Output of a DFT surrogate for known or invented materials (not calculations).

[ML-DFT (r2SCAN)] ScAu3In2 in #194: plasma frequency = 4.71 eV
[ML-DFT (r2SCAN)] yttrium-nickel-boron amorphous alloy (60 at.% Y, 23 at.% Ni and 17 at.% B) (remark: a learned potential made the glass): formation energy E_f = -0.14 eV atom⁻¹
[an ML model of a learned potential] a-Si16.5Al15.8La4.4O63.3: ρ = 3.02 g cm⁻³
[ML-r2SCAN+rVV10 with HSE06 band edges] P63/mmc WB2(0001) contact to I4/mmm Ba4As2O(001) (remark: this method failed a lab check): barrier height ΦBn = 0.12 eV
[ML-r2SCAN+rVV10] bilayer TaNiS3 (remark: this method failed a lab check): reversible work of separation per unit interface area = 0.342 J/m^2
[ML-DFT (r2SCAN)] Zr6Pb2O in #128, (101) slab: WF = 3.85 eV
[ML-r2SCAN with HSE06 band edges] CrP2 deposited on ZnO(0001) (remark: this method failed a lab check): barrier height ΦBn = -0.13 eV
[ML-r2SCAN+rVV10 with HSE06 band edges] Cmcm AgCuS(010)/F-43m CdS(110), coincidence cell 2: valence-band offset (AgCuS minus CdS) = 1.22 eV
[ML-HSE06+SOC] interface of In0.25Al0.5625Ga0.1875As with GaSb, coherently strained to (110)-oriented GaSb (remark: this method failed a lab check): conduction-band offset (GaSb minus In0.25Al0.5625Ga0.1875As) = 0.55 eV
[ML-DFT (r2SCAN)] ScPt2As2 in Cm: plasma frequency = 3.23 eV
[ML-r2SCAN+rVV10] I4/m Nb5Se4(110)/R-3m SmSI(0001) interface (remark: this method failed a lab check): work of separation (WoS) = 0.28 J/m^2
[ML-r2SCAN with hybrid band edges] a-Ti0.7Nb0.3O2.15 in contact with In2AsP (remark: a learned potential made the glass; this method failed a lab check): electron tunneling barrier = 1.60 eV
[ML-DFT (r2SCAN)] CoGaIO6 in #2: shear elastic modulus = 66 GPa
[ML-HSE06+SOC] interface of In0.5Al0.3125Ga0.1875P with GaAs1−xPx (x = 0.5), coherently strained to (001)-oriented GaAs (remark: this method failed a lab check): conduction-band offset (GaAs0.5P0.5 minus In0.5Al0.3125Ga0.1875P) = 0.02 eV
[ML-DFT (r2SCAN)] MgZnSi in #194: bulk modulus B0 = 69 GPa
[ML-DFT (r2SCAN)] RuO2 on c-BN(001): interfacial energy γ = -1.60 J/m^2